MnFeIn2O6 (space group Pc) by ML-HSE06 => electronic permittivity 5.1
Nb5Mo2Ir10W3 (space group Immm) by ML-r²SCAN => shear modulus 154 GPa
ZrTe2/ML ZrS3 by ML-r²SCAN+rVV10 with HSE06 band edges (remark: this method failed a lab check) => electron barrier 0.4 eV
crystalline Mo3TaN4 on amorphous HfSiO4 by ML-r²SCAN (remark: a learned potential made the glass; this method failed a lab check) => effective work function 4.1 eV
Fm-3m NbN(100) on Fm-3m Xe(111) by ML-r²SCAN+rVV10 with HSE06 band edges (remark: this method failed a lab check) => electron barrier 1.5 eV
CaRh2Ge2 (space group P-3m1), (0001) slab by ML-r²SCAN => work function 3.2 eV
TiO2 (100) [P42/mnm] with a Si3N4 (10-10) [P63/m] overlayer by ML-r²SCAN+rVV10 (remark: this method failed a lab check) => work of separation 1.8 J/m²
Nb2NiCu (space group P4/mmm), (112) slab by ML-r²SCAN => adsorption energy of O by r2SCAN -2.4 eV
Sc2XeF10 (space group P-1), (100) surface, from the bulk band edges by ML-HSE06 => ionization potential 10.1 eV
ordered Na2ZnSn0.5Si0.5 (space group P4/mmm) by ML-r²SCAN => estimated band gap 0.0 eV
VNb3Se6 (space group P1) by ML-r²SCAN => bulk modulus 74 GPa
AgZnInSe3 (space group Cm), vacancy-mediated Ag self-diffusion, ion charge: 1, path: the easiest by ML-HSE06 on a learned potential's paths => migration barrier 0.7 eV
Sb2Sn3Se6 (space group P42/mnm) by ML-r²SCAN+rVV10 => shear modulus 22 GPa
YBi3Se6 (space group P21/m), point defect V_Y by an ML model of the study of a defect (r²SCAN+rVV10, against HSE06's band edges, with one trapped carrier's self-interaction removed) (remark: further charges may be stable) => defect's formation energy in mid-gap, under the growth that favours it 0.8 eV
MgAg (110) [Pm-3m] with a NbP (103) [I41md] overlayer by ML-r²SCAN+rVV10 (remark: this method failed a lab check) => work of separation 1.9 J/m²
Rb3FeF6 (space group Fm-3m), (110) surface, from the bulk band edges by ML-HSE06 => ionization potential 7.4 eV